Task: estimate the ML-DFT (r2SCAN) result for W2Ir2PtPd5 (Imm2).
Answer: Poisson's ratio 0.314